These calculated values have been blurred a little, so none is exact.

Applied to a fluorine–vacancy defect pair (FO–VO) in bixbyite In2O3 (Ia-3, no. 206), approximate HSE06 hybrid DFT gives the binding energy (positive if they attract) (between neutral defects) as about 0.04 eV.
The approximate HSE06+SOC value of the hole barrier from the first layer into the second for In0.0625Ga0.9375As0.5625Sb0.4375/Al0.4375Ga0.5625As0.25Sb0.75 grown on InP(001) is about -0.07 eV.
Within approximate HSE06+SOC, the electron barrier from the first layer into the second for Ga0.4375Al0.5625P/AlP0.875As0.125 grown on AlAs0.125P0.875(001) comes to about -0.25 eV.
Note on a silicon–zinc defect pair (SiIn–ZnGa) in CuAu-type InGaAs2 (ordered alloy phase): binding energy (positive if they attract) (Fermi level at the valence band's top) with approximate HSE06 hybrid DFT is 0.07 eV.
As for Bi2Te2Se on GaTe (remark: this method failed a lab check: barrier for holes), the hole barrier from the lower sheet into the upper with approximate r2SCAN+rVV10 with HSE06 band edges comes out at 0.6 eV.
In the case of monolayer AlOCl stacked on monolayer MoSi2N4 (remark: this method failed a lab check: barrier for holes), the hole barrier from the lower sheet into the upper from approximate r2SCAN+rVV10 with HSE06 band edges is about 3.0 eV.
The approximate r2SCAN meta-GGA functional places the upper bound on the migration barrier (in all three dimensions) for vacancy-mediated niobium diffusion on the nickel sublattice in orthorhombic NiSi at 2.7 eV.
